Compound & Symmetry & Method & Bulk modulus [GPa] \\
\hline
triclinic Ca₈YCr₇F₄₀ (calcium yttrium chromium fluoride) & P1̄ & ML-r2SCAN+U+rVV10 & 65 \\